Machine-learning estimates, not calculations

We ran ML-estimated r2SCAN+rVV10 on a tetragonal TiAl (001)/perovskite YScO3 (001) stack (remark: this method failed a lab check: work of separation) and found that its work of separation W_sep is 2.45 J/m^2. When a tetragonal ZrH2 (101)/body-centered tetragonal In (001) stack is calculated with ML-estimated r2SCAN+rVV10, the work of separation W_sep is 1.65 J/m^2. When a bcc Cs (110)/tetragonal CuGaS2 (110) stack is calculated with ML-estimated r2SCAN+rVV10 (remark: this method failed a lab check: work of separation), the work of separation W_sep is 0.93 J/m^2. We ran ML-estimated r2SCAN+rVV10 on a CsCl-type NdZn (110)/cubic KZnF3 (110) stack (remark: this method failed a lab check: work of separation) and found that its work of separation W_sep is 1.36 J/m^2. When a cubic ZrRu (110)/chalcopyrite AgInTe2 (110) stack is calculated with ML-estimated r2SCAN+rVV10 (remark: this method failed a lab check: work of separation), the work of separation W_sep is 1.98 J/m^2. We ran ML-estimated r2SCAN+rVV10 on a bcc W (100)/tetragonal SnO (001) stack (remark: this method failed a lab check: work of separation) and found that its work of separation W_sep is 1.56 J/m^2. When a hcp Os (10-10)/tetragonal Tb2O2Te (101) stack is calculated with ML-estimated r2SCAN+rVV10 (remark: this method failed a lab check: work of separation), the work of separation W_sep is 1.8 J/m^2. We ran ML-estimated r2SCAN+rVV10 on a tetragonal TaMoN (001)/cubic CsAu (100) stack (remark: this method failed a lab check: work of separation) and found that its work of separation W_sep is 0.9 J/m^2. When Fm-3m TiN(100) on I4/m Ti4O5(001) is calculated with ML-estimated r2SCAN+rVV10, the work of separation W_sep is 1.59 J/m^2. When an orthorhombic CrB (010)/orthorhombic PdGe (101) stack is calculated with ML-estimated r2SCAN+rVV10, the work of separation W_sep is 3.52 J/m^2. When P-31m Ta2N(10-10) on Pnma Ni3B(011) is calculated with ML-estimated r2SCAN+rVV10, the work of separation W_sep is 4.54 J/m^2. When Pm-3m ZrRh3(110) on Fd-3m MgCu2(110) is calculated with ML-estimated r2SCAN+rVV10, the work of separation W_sep is 4.15 J/m^2. We ran ML-estimated r2SCAN+rVV10 on P6/mmm MgB2(10-10) on P42/mnm TaO2(101) and found that its work of separation W_sep is 3.12 J/m^2. When P63/mmc AlTi4N3(0001) on F-43m BN(110) is calculated with ML-estimated r2SCAN+rVV10 (remark: this method failed a lab check: work of separation), the work of separation W_sep is 3.99 J/m^2. We ran ML-estimated r2SCAN+rVV10 on P6422 TaSi2(0001) on Fm-3m GeTe(110) (remark: this method failed a lab check: work of separation) and found that its work of separation W_sep is 1.67 J/m^2. When NiAl(110) on Sr-ended SrHfO3(010) (orthorhombic perovskite structure) is calculated with ML-estimated r2SCAN+rVV10 (remark: this method failed a lab check: a work of adhesion's change between two substrates), the work of separation W_sep is 1.09 J/m^2.